Rb2Li2BaBi2 [R-3m] by ML-G0W0 with spin-orbit coupling -> predicted bandgap 0.97 eV